ML-r²SCAN predicts that ScTa2N3 (R-3m) has a mean linear thermal expansion at 300 K of 5.5 ppm/K.
ML-r2SCAN+rVV10 gives monoclinic YSc2Te4 (No. 12) a mean linear thermal expansion at 300 K of 12.1 ppm/K.
ML-r²SCAN gives orthorhombic K3Cu3Th2S7 (No. 63) a mean linear thermal expansion at 300 K of 18.9 ppm/K.
ML-r²SCAN gives monoclinic Ba4V2Cu3Ni3Sb8 (No. 12) a mean linear thermal expansion at 300 K of 15.2 ppm/K.
ML-r2SCAN, quasi-harmonic to first order gives monoclinic Eu2W3O12 (No. 15) a mean linear thermal expansion at 300 K by r2SCAN of 6.5 10⁻⁶/K.
ML-r2SCAN, quasi-harmonic to first order predicts that trigonal BaMg2O3 (No. 164) has a mean linear thermal expansion at 300 K by r2SCAN of 15.3 10⁻⁶/K.
ML-r2SCAN+rVV10 gives monoclinic Y3Al3TeAs7 (No. 14) a mean linear thermal expansion at 300 K of 10.5 ppm/K.
ML-r²SCAN predicts that orthorhombic Pd2Te (No. 58) has a mean linear thermal expansion at 300 K of 15.0 ppm/K.
ML-r2SCAN, quasi-harmonic to first order gives TbRuCo (Imma) a mean linear thermal expansion at 300 K by r2SCAN of 10.2 10⁻⁶/K.
ML-r2SCAN+rVV10, quasi-harmonic to first order predicts that Cs2LiVO4 (P21/m) has a mean linear thermal expansion at 300 K by r2SCAN of 22.3 10⁻⁶/K.
ML-r²SCAN gives cubic Ru2ScSi (No. 225) a mean linear thermal expansion at 300 K of 8.3 ppm/K.
ML-r²SCAN gives monoclinic In6MoO12 (No. 8) a mean linear thermal expansion at 300 K of 8.5 ppm/K.
ML-r²SCAN gives orthorhombic Au2Fe (No. 62) a mean linear thermal expansion at 300 K of 17.2 ppm/K.
ML-r²SCAN predicts that cubic SiC4 (No. 224) has a mean linear thermal expansion at 300 K of 7.1 ppm/K.
ML-r2SCAN, quasi-harmonic to first order gives orthorhombic Nb4CN3 (No. 63) a mean linear thermal expansion at 300 K by r2SCAN of 5.5 10⁻⁶/K.
ML-r2SCAN, quasi-harmonic to first order gives tetragonal YAsO4 (No. 141) a mean linear thermal expansion at 300 K by r2SCAN of 3.7 10⁻⁶/K.
ML-r2SCAN, quasi-harmonic to first order predicts that tetragonal RuCu9In2 (No. 115) has a mean linear thermal expansion at 300 K by r2SCAN of 15.1 10⁻⁶/K.
ML-r²SCAN predicts that Nd9In3N2 (P-3m1) has a mean linear thermal expansion at 300 K of 11.0 ppm/K.
ML-r²SCAN predicts that tetragonal CaZnGe2P4 (No. 82) has a mean linear thermal expansion at 300 K of 7.9 ppm/K.
ML-r2SCAN+rVV10, quasi-harmonic to first order gives orthorhombic SrDyCuTe3 (No. 63) a mean linear thermal expansion at 300 K by r2SCAN of 15.7 10⁻⁶/K.
ML-r2SCAN, quasi-harmonic to first order predicts that orthorhombic Rh4GaAs3 (No. 44) has a mean linear thermal expansion at 300 K by r2SCAN of 9.4 10⁻⁶/K.
ML-r2SCAN, quasi-harmonic to first order predicts that tetragonal Y2ErZr2Co3B10 (No. 115) has a mean linear thermal expansion at 300 K by r2SCAN of 6.9 10⁻⁶/K.
ML-r2SCAN, quasi-harmonic to first order gives orthorhombic ordered Mg0.5Cd0.5B12C2 (No. 44) a mean linear thermal expansion at 300 K by r2SCAN of 4.0 10⁻⁶/K.
ML-r2SCAN, quasi-harmonic to first order predicts that monoclinic Mg2NiPd3Pt6O18 (No. 12) has a mean linear thermal expansion at 300 K by r2SCAN of 5.3 10⁻⁶/K.
ML-r2SCAN, quasi-harmonic to first order predicts that rhombohedral Ca3SiO5 (No. 161) has a mean linear thermal expansion at 300 K by r2SCAN of 9.5 10⁻⁶/K.
ML-r2SCAN, quasi-harmonic to first order predicts that cubic YCu2Al (No. 225) has a mean linear thermal expansion at 300 K by r2SCAN of 18.0 10⁻⁶/K.
ML-r²SCAN gives Na2HgGeTe4 (I-42m) a mean linear thermal expansion at 300 K of 23.6 ppm/K.
ML-r2SCAN, quasi-harmonic to first order gives tetragonal Ti2N (No. 141) a mean linear thermal expansion at 300 K by r2SCAN of 5.2 10⁻⁶/K.
ML-r2SCAN, quasi-harmonic to first order gives Ti5S4 (I4/m) a mean linear thermal expansion at 300 K by r2SCAN of 11.3 10⁻⁶/K.
ML-r²SCAN gives orthorhombic SrTi4O9 (No. 59) a mean linear thermal expansion at 300 K of 7.7 ppm/K.
ML-r2SCAN+rVV10 predicts that monoclinic CePb2F9 (No. 14) has a mean linear thermal expansion at 300 K of 18.4 ppm/K.
ML-r2SCAN, quasi-harmonic to first order predicts that hexagonal Hf6Ni20As13 (No. 174) has a mean linear thermal expansion at 300 K by r2SCAN of 12.1 10⁻⁶/K.